Properties predicted by machine learning for materials that may not exist:

[ML-DFT (r2SCAN)] Si₃P₄ [P4̄3m, no. 215]: polaron binding energy E_pol (electron) = 3 meV
[ML-r2SCAN+rVV10 and r2SCAN] Mg4In3Ga4FeTe4Se12 [P-1]: polaron binding energy E_pol (electron) = 43 meV
[ML-DFT (r2SCAN)] AlZnGaSiP₄ [P1, no. 1]: polaron binding energy E_pol (electron) = 12 meV
[ML-r2SCAN+rVV10 and r2SCAN] Ba₂AuSb [Cmcm, no. 63]: polaron binding energy E_pol (electron) = 10 meV
[ML-DFT (r2SCAN)] Y₃Sc₂₁Ga₈O₄₈ [P3m1, no. 156]: polaron binding energy E_pol (electron) = 223 meV
[ML-DFT (r2SCAN)] Hf₃CeO₈ [P1̄, no. 2]: polaron binding energy E_pol (electron) = 333 meV
[ML-r2SCAN+rVV10 and r2SCAN] Zn₂P₂S₆ (zinc hexathiohypodiphosphate) [R3̄, no. 148]: polaron binding energy E_pol (electron) = 29 meV
[ML-r2SCAN+rVV10 and r2SCAN] BaGa₁₂O₁₉ (barium hexagallate) [P1̄, no. 2]: polaron binding energy E_pol (electron) = 98 meV
[ML-DFT (r2SCAN)] K₂ZnCl₄ (dipotassium tetrachlorozincate) [Pnma, no. 62]: polaron binding energy E_pol (electron) = 98 meV
[ML-DFT (r2SCAN)] ScTlAl₂O₆ [C2/c, no. 15]: polaron binding energy E_pol (electron) = 123 meV
[ML-DFT (r2SCAN)] AsSiP [C2]: polaron binding energy E_pol (electron) = 0 meV
[ML-DFT (r2SCAN)] GaSiP [R3m, no. 160]: polaron binding energy E_pol (electron) = 5 meV
[ML-DFT (r2SCAN)] LiCa₃YMg₃SeS₇ [Cm, no. 8]: polaron binding energy E_pol (electron) = 83 meV
[ML-DFT (r2SCAN)] Na₅GaSnP₄ [P6₃mc, no. 186]: polaron binding energy E_pol (electron) = 26 meV
[ML-DFT (r2SCAN)] Ba₂AgTlO₄ [P4/mmm, no. 123]: polaron binding energy E_pol (electron) = 73 meV
[ML-r2SCAN+rVV10 and r2SCAN] Ba₄Sr₈Bi₂Sb₄O₃ [P2₁/m, no. 11]: polaron binding energy E_pol (electron) = 23 meV
[ML-DFT (r2SCAN)] AlHfTe3 [Pnc2]: polaron binding energy E_pol (electron) = 19 meV
[ML-DFT (r2SCAN)] CaGa₂TiO₆ [R3, no. 146]: polaron binding energy E_pol (electron) = 360 meV
[ML-DFT (r2SCAN)] B2O3 [Ia-3]: polaron binding energy E_pol (electron) = 197 meV
[ML-DFT (r2SCAN)] CaAl₂PtO₆ [Cmc2₁, no. 36]: polaron binding energy E_pol (electron) = 269 meV
[ML-DFT (r2SCAN)] BaGeF6 [R-3]: polaron binding energy E_pol (electron) = 196 meV
[ML-r2SCAN+rVV10 and r2SCAN] Ba4P2Te [I4mm]: polaron binding energy E_pol (electron) = 32 meV
[ML-DFT (r2SCAN)] wurtz-stannite Cu₂CdSiSe₄: polaron binding energy E_pol (electron) = 4 meV
[ML-DFT (r2SCAN)] C₅H₁₃NO [P2₁/c, no. 14]: polaron binding energy E_pol (electron) = 174 meV